GaO6Sr2W (R-3m, rhombohedral) by ML-r²SCAN+U => hole effective mass 4.0 mₑ
CuCa2(PO4)2 (P-1) by ML-r2SCAN => hole effective mass 10.8 mₑ
NaMnO4·3H2O (P63mc) by ML-r²SCAN+rVV10 => hole effective mass 12.1 mₑ
BaBr10InLuPb (P4/mmm, tetragonal) by ML-r²SCAN+rVV10 => hole effective mass 1.54 mₑ
B4AsAuO9 (P4/m) by ML-r²SCAN+rVV10 => hole effective mass 3.7 mₑ
Al3O9PbV2 (P2_13, cubic) by ML-r²SCAN+U => hole effective mass 19.2 mₑ
Zn10H15Br2Cl3O (P21) by ML-r²SCAN+rVV10 => hole effective mass 2.58 mₑ
Tl2SrF8 (C2/m) by ML-r2SCAN => hole effective mass 5.0 mₑ
H2Li2MgO10P2V (P-1, triclinic) by ML-r²SCAN+U => hole effective mass 13.4 mₑ
Ho3CoS6 (Cmc21) by ML-r²SCAN+rVV10, without spin-orbit coupling, averaged at 300 K, over all directions => average effective mass of holes 2.08 mₑ
KTi3NbO9 (Pmn21) by ML-r2SCAN => hole effective mass 5.5 mₑ
Ag2CdSSe3Si (Pmn2_1, orthorhombic) by ML-r2SCAN => hole effective mass 0.88 mₑ